A fitted model's guesses for real and hypothetical materials.

[an ML model of a dielectric-dependent hybrid + SOC] Ca₀.₅Sr₀.₅SnO₃/KTaO₃ grown on BiSc₀.₂₅In₀.₇₅O₃(001) (remark: this method failed a lab check): VBO (first layer − the second layer) = -0.56 eV